Estimates, from a fitted model

Each compound, then its ML-estimated bandgap [electron-volts]
Cr<sub>2.7</sub>Ti<sub>0.3</sub>Se<sub>4</sub> 0.84
Na<sub>1.6</sub>Li<sub>0.4</sub>PdS<sub>2</sub> 1.51
SO 3.51
GeS<sub>1.6</sub>Se<sub>0.4</sub> 2.99
Co<sub>0.98</sub>Cd<sub>0.02</sub>O 2.87
ZnSnS<sub>3</sub> 2.28
CaP<sub>6</sub> 1.53
Mn<sub>0.09</sub>Ni<sub>0.91</sub>O 3.69